Calculated results with some random noise added

TiO2 (P42/mnm), Pd migration by the interstitial mechanism, rutile, charge +2
functional: approximate r2SCAN
migration barrier (along [0 0 1]): 0.84 eV

C (Fd-3m), O migration by the interstitial mechanism, diamond-cubic, charge 0
functional: approximate r2SCAN
migration barrier (in all three dimensions): 3.06 eV

trigonal La2O3 (P-3m1), Ga–vacancy pair moving on the La sublattice, hexagonal, -3 charge state
functional: approximate HSE06
migration barrier (within the (0 0 1) plane): 1.9 eV

GaSb, diffusion of interstitial Ca, +2 charge state
functional: approximate r2SCAN
migration barrier (in all three dimensions): 1.03 eV

cubic TiC (Fm-3m), Ag–vacancy pair moving on the Ti sublattice, rock-salt
functional: approximate r2SCAN
remark: The search reached its limit of time before it had tried every likely hop, so a lower path is likelier than usual; The C atoms round a vacancy of Ti can bond to each other in many ways, of which a search meets only some
migration barrier (in all three dimensions): 5.47 eV

hexagonal BN (P6_3/mmc), diffusion of interstitial Cl, hexagonal, +1 charge state
functional: approximate r2SCAN
remark: The lowest form's or the saddle's largest moves, in the smaller cell and then in HSE06, add up to over 0.8 Å, so HSE06's value is less sure
migration barrier (within the (0 0 1) plane): 0.45 eV

SiGe (F-43m), F migration by the interstitial mechanism, ordered zinc-blende, charge -1
functional: approximate r2SCAN
migration barrier (in all three dimensions): 1.04 eV

Pt (Fm-3m), In migration by the vacancy mechanism, fcc, on Pt's site, paired with a vacancy of Pt
functional: approximate r2SCAN
migration barrier (in all three dimensions): 0.84 eV

tetragonal HfSiO4 (I4_1/amd), diffusion of interstitial Pd, zircon-type, +2 charge state
functional: approximate r2SCAN
migration barrier (along [0 0 1]): 0.8 eV

Si, diffusion of interstitial Hf, +1 charge state, unpaired electrons: 3
functional: approximate HSE06
remark: If the spin changes on the way, to 1 unpaired electrons, the barrier in r2SCAN could be as low as 2.18 eV; If the spin changes on the way, to 1 unpaired electrons, the barrier in HSE06 could be as low as 2.21 eV
migration barrier (in all three dimensions): 2.73 eV

AlAs, diffusion of interstitial Ag, +1 charge state
functional: approximate r2SCAN
migration barrier (in all three dimensions): 0.87 eV

trigonal SiO2 (P3_221), diffusion of interstitial S, α-quartz, -2 charge state
functional: approximate HSE06
migration barrier (along [0 0 1]): 0.14 eV